- K2Ba2Sn2O7 [P-3], (0001) surface: ML-r2SCAN+rVV10 ionization potential 4.51 eV